Estimated by a model fitted to DFT

Compound, Symmetry, Case, Functional, Remark, Result
monoclinic Ga2O3, -, yttrium-zinc pair (Y_Ga–Zn_Ga), estimated DFT-HSE06, shallow levels aren't counted, ε(0/-) − E_v 1 eV
zinc-blende GaAs, F-43m, Te on As's site next to interstitial K, ML-estimated DFT-HSE06, shallow levels aren't counted, ε(2+/0) − E_v 1.29 eV
4H-SiC, "P63mc, No. 186", magnesium-sulfur pair (Mg_Si–S_C), ML-estimated DFT-HSE06, shallow levels aren't counted, ε(+/0) − E_v 0.34 eV
tetragonal SrTiO3, "I4/mcm, No. 140", carbon-molybdenum pair (C_O–Mo_Ti), surrogate DFT-HSE06, shallow levels aren't counted, ε(-/2-) − E_v 3.36 eV